Estimates for ideal, clean interfaces

face-centered cubic Ag (100) covered by hexagonal BaAg5 (0001); estimated r2SCAN+rVV10; interface separation energy: 2.04 J/m²
orthorhombic BaPbO3 (100) covered by rhombohedral B6P (10-11); estimated r2SCAN+rVV10; interface separation energy: 4 J/m²
cubic HfC (100) covered by orthorhombic SrSn (111); estimated r2SCAN+rVV10; interface separation energy: 1.29 J/m²
zinc-blende ZnTe (110) covered by tetragonal Cu2HgSiTe4 (110); estimated r2SCAN+rVV10; interface separation energy: 0.57 J/m²